Machine-learning estimates for real and hypothetical materials.

crystal; space group; case; method; ΔM_tot [μB]
LaRhGe₂; Cmcm; neutral V(La) center, La-rich; ML-r²SCAN; 0.00
HgZnSi₂As₄; I4̄; neutral V(Hg) center, Hg-rich; ML-r²SCAN; 0.00
LaNiSn; Pnma; neutral Ni vacancy, Ni-rich; ML-r²SCAN; 0.00
Ba₅As₂O₁₀; Cc; neutral V(Ba) center, Ba-rich; ML-r2SCAN+U; 1.33
Y2OSe2; P1; neutral Y vacancy, Y-rich; ML-r²SCAN; 1.06
YIr₂Rh₂C; I4/mmm; neutral V(C) center, C-rich; ML-r²SCAN; 0.01
Sr₃Be₂O₅; Immm; neutral V(Be) center, Be-rich; ML-r²SCAN; 0.54
Sc₄TaRh₅; P4/mmm; neutral V(Sc) center, Sc-rich; ML-r²SCAN; 0.01